RuCr8Se8 in No. 62, Se_i diffusion, path: the easiest by ML-r2SCAN on a learned potential's paths → migration barrier 0.64 eV
Zn2V2O7 in No. 43, Zn vacancy migration, ion charge: 2, path: the easiest by ML-HSE06 on a learned potential's paths → migration barrier 0.84 eV